Properties predicted by machine learning for real and hypothetical materials (not calculations).

Formula; Symmetry; System; Functional; Remark; Result
Si(SO4)2; C2/m, No. 12; -; ML-r2SCAN+rVV10; -; me* 0.67 m_0
Al0.0625Ga0.9375As0.8125P0.1875/InGaP (In content 93.75%), coherently strained to (001)-oriented In0.25Al0.75As; -; -; ML-HSE06 + SOC; this method failed a lab check; VBO (Al0.0625Ga0.9375As0.8125P0.1875 − In0.9375Ga0.0625P) 0.39 eV
La2Ni6Cu3; P-62m, No. 189; -; ML-r2SCAN meta-GGA; -; G-modulus 44.3 GPa
FeAsTe; P1, No. 1; (110) slab; ML-r2SCAN+rVV10; -; valence band maximum below the vacuum level 4.95 eV
CuPd(110)/Ta2Si(101) (CuAl2 structure) interface; -; -; ML-r2SCAN+rVV10; this method failed a lab check; ideal work of separation 4.19 J/m²
La0.7P0.3O1.8 on top of GaN; -; -; ML-r2SCAN with hybrid band edges; "a learned potential made the glass; this method failed a lab check"; conduction band offset (La0.7P0.3O1.8 relative to GaN) 2.68 eV
BaLa2Bi6Se14; P21; (10-1) surface, from the bulk band edges; ML-HSE06 hybrid DFT; -; valence band maximum below the vacuum level 5.22 eV
InAs/In0.1875Al0.8125As on In0.25Al0.75As0.25P0.75(001); -; -; ML-HSE06 + SOC; this method failed a lab check; CBO (In0.1875Al0.8125As − InAs) 0.74 eV
Ag3Cr on amorphous Al2O3; -; -; ML-r2SCAN meta-GGA; "a learned potential made the glass; this method failed a lab check"; metal gate effective work function 4.11 eV
Ca2ZnSbAs; P21/m, No. 11; T/K = 300; ML-r2SCAN+rVV10; -; κL (isotopically pure) 1.75 W/mK
magnesium germanide (Mg2Ge); Fm-3m, No. 225; Nd substitutional on Mg (Nd_{Mg}), under the most favorable growth conditions for the defect; ML-r2SCAN with HSE06 band edges; further charges may be stable; defect formation energy at mid-gap 1.23 eV
Ti2GeO6; Cmm2, No. 35; -; ML-r2SCAN+U; -; G-modulus 121 GPa
Be(0001)/MgO(001) (rock salt structure) interface; -; -; ML-r2SCAN+rVV10; this method failed a lab check; ideal work of separation 0.48 J/m²
Sc2O2Ag; I4/mmm, No. 139; -; ML-revTPSS; -; formation energy -2.58 eV per atom
Ag3Sn/ZnO(000-1) interface; -; -; ML-r2SCAN meta-GGA; -; interfacial energy σ 0.88 J/m²
Zr3Ga2/O-terminated diamond(001) interface; -; -; ML-r2SCAN with HSE06 band edges; this method failed a lab check; φBn 3.17 eV
Fm-3m Al(111) on R-3m KPrTe2(10-14); -; -; ML-r2SCAN+rVV10 with HSE06 band edges; "this method failed a lab check; 4f levels left out"; φBn 0.59 eV
Pd(111)/TiSi(210) (FeB structure) interface; -; -; ML-r2SCAN+rVV10; this method failed a lab check; ideal work of separation 4.26 J/m²
Ca2N/O-terminated diamond(110) interface; -; -; ML-r2SCAN with HSE06 band edges; this method failed a lab check; φBn 3.27 eV
Fe6MnSn; Amm2, No. 38; -; ML-r2SCAN meta-GGA; -; plasma energy 4.56 eV
TaTi2FePt2; Immm, No. 71; (110) slab; an ML model of the study of adsorption in HSE06 (starting from r2SCAN's structures); -; adsorption energy E_ads of H at the HSE06 level -0.94 eV
Zr2O2SeS; P21, No. 4; -; ML-r2SCAN+rVV10; -; bulk modulus B 136 GPa
Tl2CdCoF6; R-3m, No. 166; -; ML-r2SCAN+U; -; formation energy -2.23 eV per atom
a-Ti62Ca19W10Ta9; -; -; ML-r2SCAN meta-GGA; a learned potential made the glass; formation energy E_f 0.28 eV per atom
Ag3TaTe3Se; Cmc21, No. 36; H interstitial (H_{i}); an ML model of the study of a defect (r2SCAN, against HSE06's band edges); further charges may be stable; E_f(defect) at EF = (EV + EC)/2 for the most favorable chemical potentials 1.73 eV
LuB2/BAs(001) interface; -; -; ML-r2SCAN meta-GGA; -; interfacial energy σ 1.40 J/m²
Ca4Bi14B2Ru29; P-6, No. 174; -; ML-r2SCAN meta-GGA; -; G-modulus 47.2 GPa
non-crystalline Se78Sb12Te10; -; -; an ML model of a learned potential; -; specific mass 4.68 g/cc
amorphous Al0.9Nd0.1O1.5 on GaSb; -; -; ML-r2SCAN with hybrid band edges; "a learned potential made the glass; this method failed a lab check; 4f levels left out"; conduction band offset (Al0.9Nd0.1O1.5 relative to GaSb) 2.40 eV
Fe2TaAl; Cm, No. 8; (201) slab; ML-r2SCAN meta-GGA; -; work function φ 4.33 eV
Cmcm CaAg(001) on P-4m2 AlInAs2(100) [zincblende (110)]; -; -; ML-r2SCAN+rVV10; this method failed a lab check; ideal work of separation 1.53 J/m²
Ag(001) on NaTaO3(001) (orthorhombic perovskite structure); -; -; ML-r2SCAN+rVV10 with HSE06 band edges; -; φBn 0.21 eV